# Estimates from a network trained on simulations for real and hypothetical materials

We ran ML-r²SCAN+rVV10 on the (001) surface of VBr4 (space group C2/m) and found that its valence band maximum below the vacuum level is 6.92 eV.